Calculated results with some random noise added

Al2O3 [C2/m], S(i) [-2], θ-phase / approximate r2SCAN / migration energy (along [0 1 0]): 2.26 eV
polar orthorhombic HfO2 [Pca21], Si atom occupying a Hf site beside a Si atom occupying a Hf site / approximate HSE06 / fixed-charge binding energy for Si_Hf(0) + Si_Hf(0) → Si_Hf–Si_Hf(0): 0.43 eV
4H-SiC, Al on Si's site next to Si on C's site / approximate HSE06 (remark: Al_Si–Si_C(+5) may not be converged; Al_Si–Si_C(+4) may not be converged) / +5/+4 ionization level above the VBM: 0.12 eV
wurtzite GaN, complex of lithium on the gallium site and magnesium substituting for gallium / approximate HSE06 / binding energy (positive if they attract) (Li_Ga(0) + Mg_Ga(-1) → Li_Ga–Mg_Ga(-1)): 0.15 eV